ML-HSE06+SOC gives ZnTe/MgSe0.4375Te0.5625 on Ge(001) (remark: this method failed a lab check) a CBO (MgSe$_{0.4375}$Te$_{0.5625}$ − ZnTe) of -0.32 eV.
ML-HSE06+SOC gives the Hg$_{0.5625}$Zn$_{0.4375}$S$_{0.5}$Se$_{0.5}$/In$_{0.8125}$Ga$_{0.1875}$As$_{0.75}$P$_{0.25}$ interface (substrate: GaAs(110)) (remark: this method failed a lab check) a CBO (In$_{0.8125}$Ga$_{0.1875}$As$_{0.75}$P$_{0.25}$ − Hg$_{0.5625}$Zn$_{0.4375}$S$_{0.5}$Se$_{0.5}$) of 0.46 eV.
ML-HSE06+SOC predicts that the Ga$_{0.375}$Al$_{0.625}$Sb/Al$_{0.1875}$In$_{0.8125}$As interface (substrate: InP(001)) (remark: this method failed a lab check) has a CBO (In$_{0.8125}$Al$_{0.1875}$As − Al$_{0.625}$Ga$_{0.375}$Sb) of -0.82 eV.
ML-HSE06+SOC gives the Ga$_{0.75}$In$_{0.25}$Sb/In$_{0.9375}$Al$_{0.0625}$As$_{0.5}$P$_{0.5}$ interface (substrate: GaAs(001)) (remark: this method failed a lab check) a CBO (In$_{0.9375}$Al$_{0.0625}$As$_{0.5}$P$_{0.5}$ − In$_{0.25}$Ga$_{0.75}$Sb) of -0.25 eV.